Calculated results with some random noise added

We ran approximate HSE06 on the Ag interstitial in the +1 charge state in BN (F-43m) (zinc-blende) and found that its migration barrier (in all three dimensions) is 1.62 eV.
We ran approximate r2SCAN on He atom at an interstitial site in TiSi2 (Fddd) (C54) and found that its migration energy (in all three dimensions) is 0.89 eV.
When N_i [0] in zinc-blende GaSb (unpaired electrons: 1) is calculated with approximate HSE06 (remark: The search reached its limit of time before it had tried every likely hop, so a lower path is likelier than usual; The final single points moved r2SCAN's barrier by +0.23 eV, so it depends on the k-points, or on which electronic state a run finds), the migration enthalpy (in all three dimensions) is 0.36 eV.
When interstitial Zn, q = 0 in ZrO2 (tetragonal) is calculated with approximate r2SCAN (remark: The r2SCAN search in the smaller supercell gave a path whose top lies 0.3 eV above this path's highest saddle in that same cell; With this defect the whole of the smaller supercell can distort from the tetragonal structure, and fall in r2SCAN by 1.5 eV; The lowest form's or the saddle's largest moves, in the smaller cell and then in HSE06, add up to over 0.8 Å, so HSE06's value is less sure), the long-range migration barrier (within the (0 0 1) plane) is 2.12 eV.
We ran approximate HSE06 on Be_B with a neighbouring V_B, q = -4 in BAs (F-43m) (zinc-blende) (remark: The guest and the vacancy have formal charges of one sign, so they may repel, and be kept together only by the definition; In r2SCAN a form with the empty site further from the guest, or the host further rearranged, lies up to 0.3 eV below the lowest compact form; The r2SCAN search in 216 sites also met a path whose top is at only about 3.1 eV) and found that its rate-limiting migration barrier (in all three dimensions) is 3.69 eV.
We ran approximate HSE06 on interstitial lanthanum diffusion in Ga2O3 (C2/m) (β-phase, charge +3) (remark: r2SCAN's barrier changed by +0.32 eV from the smaller supercell to the larger, so it may not be converged in the cell's size; In r2SCAN a form with the displaced host atom further from the guest, or the host further rearranged, lies up to 0.8 eV below the lowest compact form; The r2SCAN search in 90 sites also met a path whose top is at only about 1.1 eV) and found that its migration enthalpy (along [0 1 0]) is 1.58 eV.
When the Sn interstitial in the +4 charge state in HfO2 (monoclinic) is calculated with approximate r2SCAN, the migration energy (within the (-1 0 2) plane) is 2.6 eV.
When Li_Mg + V_Mg complex, q = -3 in rock-salt MgO is calculated with approximate HSE06 (remark: The guest and the vacancy have formal charges of one sign, so they may repel, and be kept together only by the definition), the activation energy for migration (in all three dimensions) is 0.85 eV.
When migration of interstitial germanium in BeO (P63mc) (wurtzite, charge +4) is calculated with approximate HSE06 (remark: In r2SCAN another form that isn't compact lies up to 0.2 eV below the one that the barrier counts from), the migration enthalpy (in all three dimensions) is 3.12 eV.
When In_Al with a neighbouring V_Al in the -3 charge state in Al2O3 (θ-phase) is calculated with approximate r2SCAN, the migration barrier (along [0 1 0]) is 2.58 eV.
We ran approximate r2SCAN on Hf_int in charge state +2 in ZnSe (F-43m) (zinc-blende) and found that its diffusion barrier (in all three dimensions) is 0.52 eV.
We ran approximate HSE06 on Ti_i^+4 in ZrSiO4 (zircon-type) (remark: In r2SCAN a form with the displaced host atom further from the guest, or the host further rearranged, lies up to 0.6 eV below the lowest compact form) and found that its activation energy for migration (along [0 0 1]) is 0.9 eV.